According to ML-r2SCAN+rVV10, amorphous Hf55Si32Ti13 oxide (remark: a learned potential made the glass) has a ρ of 6.3 g cm⁻³.

At the ML-r2SCAN+rVV10 level, melt-quenched amorphous 87.6P2O5-9.5SiO2-2.9Ta2O5 (mol%) (remark: a learned potential made the glass) shows a ρ of 2.6 g cm⁻³.